Rough figures, taken from calculations and perturbed at random

Substitutional Ba on the Hf sublattice next to a V_O vacancy in monoclinic HfO2 (P21/c) was studied in approximate HSE06 (remark: the host may rearrange around Ba_Hf–v_O(+2); a lower state of Ba_Hf–v_O(+2) may be missing; the host may rearrange around Ba_Hf(0)), where its binding energy of the pair in charge state +2 equals 1.78 eV.
Within approximate HSE06, a complex of an Al atom occupying a Sn site and F replacing an O atom in rutile SnO2 is found to have a complex binding energy, Al_Sn(0) + F_O(+1) → Al_Sn–F_O(+1) of 0.75 eV.